Estimated by a model fitted to DFT

Crystal & Functional & Work of interfacial separation [J/m2] \\
\hline
YSb (100) (Fm3̄m)/Pd₁₆S₇ (110) (I4̄3m) junction & surrogate r²SCAN+rVV10 & 2 \\
MoP (101̄0) (P6̄m2)/Bi₂Ir₂O₇ (110) (Fd3̄m) junction & surrogate r²SCAN+rVV10 & 2.2 \\
YSi₂ (001) (I4₁/amd)/Pd (110) (Fm3̄m) junction & surrogate r²SCAN+rVV10 & 4.5 \\
SrZn₂P₂ (101̄1) (P3̄m1)/NaF (100) (Fm3̄m) junction & surrogate r²SCAN+rVV10 & 0.4 \\
SrCaSi (100) (Pnma)/SiO₂ (101) (I4̄2d) junction & surrogate r²SCAN+rVV10 & 2.2 \\
NbIr₃ (100) (Pm3̄m)/BaMoO₃ (100) (Pm3̄m) junction & surrogate r²SCAN+rVV10 & 4.1 \\
Pd₄Se (001) (P4̄2₁c)/YB₁₂ (100) (Fm3̄m) junction & surrogate r²SCAN+rVV10 & 3.7 \\
RuSb₂ (101) (Pnnm)/BaZrO₃ (100) (Pm3̄m) junction & surrogate r²SCAN+rVV10 & 1 \\